Approximate values from a learned model for known or invented materials (not simulated directly).

ML-r²SCAN run on CoNa6S4 (space group P63mc), temperature: 300 finished: κL (avg., isotopically pure, 300 K, r2SCAN-BTE) = 1.6 W/m·K
ML-HSE run on Mn3Se2S4 (space group Pbca) finished: predicted energy gap = 1.3 eV
ML-r²SCAN run on NaLi15Sb16O48 (space group P-1), (010) surface finished: γ_surf = 1.1 J/m^2
ML-RPBE run on ordered ZnTe0.8S0.2(120) (space group I-4) finished: *CH3 adsorption energy ΔE from RPBE = 1.9 eV